Machine-learning estimates for possibly hypothetical materials:

Calculations on Y₆C₂NS₃ in C2/m, no. 12 with ML-r2SCAN yield a largest intraband plasma frequency of 3.64 eV.